# Output of a DFT surrogate for possibly hypothetical materials (not first-principles results)

formula	symmetry	functional	ΔH_f [eV per atom]
Zr4Bi2Sb3Au	F-43m	ML-r²SCAN	-0.54
CsUS3	Pnma	ML-r²SCAN	-1.65
Y2MgRu2	C2/c	ML-r²SCAN	-0.23
GaNi5Mg	P6_3/mmc, #194	ML-r²SCAN	-0.15
CdGa2I2Br2	C2/m	ML-r2SCAN+rVV10	-0.61
V2ZrO6	I4/mmm, #139	ML-r²SCAN	-2.87
Al4SiC2	P3, #143	ML-r²SCAN	-0.05
Li5C16F3	P321, #150	ML-r²SCAN	-0.79